Values estimated by a neural network (not calculations).

Crystal, Space group, Case, Functional, Remark, Result
cubic TaRuAs, F-43m, S-for-As substitution, ML-DD-RSH-CAM, further charges may be stable, trap level Et − Ev (+1/0) 1.2 eV
rhombohedral CuCrSi2O6, R3, -, ML-r²SCAN+U, -, bulk modulus B0 184 GPa
YPON2, Ima2, (100) surface, ML-r²SCAN+rVV10, -, ionization energy 5.3 eV
melt-quenched amorphous 50.3SiO2·26.7SnO2·20.5HfO2·2.6Al2O3, -, -, ML-r²SCAN+rVV10, a learned potential made the glass, mass density 4.7 g cm⁻³